These calculated values have been blurred a little, so none is exact

4H-SiC, C on the Si site next to a C interstitial by approximate HSE06 → binding energy evaluated at the valence band's top 4.43 eV
wurtzite GaN, In_Ga substitutional defect adjacent to C occupying one N site by approximate HSE06 → complex binding energy, C_N(0) + In_Ga(0) → C_N–In_Ga(0) -0.02 eV
monoclinic HfO2, nearest-neighbour pair of interstitial N and substitutional Ta on the Hf site by approximate HSE06 (remark: Ta_Hf–N_i can rearrange into a lower defect; N_i can rearrange into a lower defect) → pair binding energy for a Fermi level at mid-gap 0.78 eV
α-Al2O3, C in place of one Al atom next to a Zn atom occupying an Al site by approximate HSE06 → binding energy for C_Al(-1) + Zn_Al(-1) → C_Al–Zn_Al(-2) 0.11 eV